Surrogate-model predictions

NbIr (110)/V$_3$Sb (100) interface / ML-estimated r²SCAN+rVV10 / work of separation: 4.35 J/m²
LiPb (01$\bar{1}$2)/triclinic HfZrO$_4$ (101) [baddeleyite (-101)] interface / ML-estimated r²SCAN+rVV10 (remark: this method failed a lab check: work of separation) / work of separation: 1.28 J/m²
Sr$_2$Nb$_5$O$_9$ (001)/LaH$_2$ (111) interface / ML-estimated r²SCAN+rVV10 / work of separation: 1.19 J/m²
P21/m Pt6Si5(001) on R-3 Ba2BiSbO6(10-14) / ML-estimated r²SCAN+rVV10 (remark: this method failed a lab check: work of separation) / work of separation: 1.61 J/m²
Cmcm TiSi2(001) on Im-3m Li(111) / ML-estimated r²SCAN+rVV10 / work of separation: 1.83 J/m²
TiSi$_2$ (021) [Cmcm]/Gd$_2$BiO$_2$ (103) interface / ML-estimated r²SCAN+rVV10 / work of separation: 1.41 J/m²
R-3m MoB2(10-14) on P6/mmm TaB2(10-12) / ML-estimated r²SCAN+rVV10 / work of separation: 3.12 J/m²
LiPb (10$\bar{1}$1)/Sr$_3$P$_2$O$_8$ (01$\bar{1}$2) interface / ML-estimated r²SCAN+rVV10 (remark: this method failed a lab check: work of separation) / work of separation: 1.03 J/m²
LuPd (100)/Sr$_2$Ru$_3$O$_{10}$ (100) interface / ML-estimated r²SCAN+rVV10 / work of separation: 4.84 J/m²
Pbam Y4C5(100) on Pm-3n W(111) / ML-estimated r²SCAN+rVV10 / work of separation: 2.76 J/m²
Zr$_2$Ni (110)/TbHg (100) interface / ML-estimated r²SCAN+rVV10 / work of separation: 3.12 J/m²
Bi(0001) on GaN(11−20) (wurtzite structure) / ML-estimated r²SCAN+rVV10 (remark: this method failed its lab check) / work of separation: 0.57 J/m²
ZrAl$_3$ (001)/SrNbO$_3$ (010) interface / ML-estimated r²SCAN+rVV10 / work of separation: 2.44 J/m²
B-terminated ReB$_2$ (0001) with a Ti (0001) overlayer / ML-estimated r²SCAN+rVV10 (remark: this method has passed no lab check, and failed one on pairs that react) / work of separation: 7.3 J/m²
K$_2$HgO$_2$ (001)/CaGeN$_2$ (001) interface / ML-estimated r²SCAN+rVV10 / work of separation: 0.83 J/m²
Pnnm PtGe2(010) on F-43m ZnTe(100) / ML-estimated r²SCAN+rVV10 (remark: this method failed a lab check: work of separation) / work of separation: 0.67 J/m²
Y$_2$C (0001)/hexagonal Co (0001) interface / ML-estimated r²SCAN+rVV10 / work of separation: 3.35 J/m²
C2/m Ni3Sn4(100) on I41/amd YSi2(101) / ML-estimated r²SCAN+rVV10 / work of separation: 2.93 J/m²
I-42m V3S(100) on Fm-3m NaF(100) / ML-estimated r²SCAN+rVV10 (remark: this method failed a lab check: work of separation) / work of separation: 0.92 J/m²
P21/m NbSe3(10-1) on Immm CsS(101) / ML-estimated r²SCAN+rVV10 (remark: this method failed a lab check: work of separation) / work of separation: 0.25 J/m²
YB$_6$ (110)/BeS (110) interface / ML-estimated r²SCAN+rVV10 (remark: this method failed a lab check: work of separation) / work of separation: 0.8 J/m²
CoPt (001)/TbHg (110) interface / ML-estimated r²SCAN+rVV10 / work of separation: 3.74 J/m²
W$_2$C (111) with a Mg (0001) overlayer / ML-estimated r²SCAN+rVV10 (remark: this method has passed no lab check, and failed one on pairs that react) / work of separation: 2.48 J/m²
I41/amd BaCu2O2(100) on P63/mmc InGaO3(0001) / ML-estimated r²SCAN+rVV10 / work of separation: 1.12 J/m²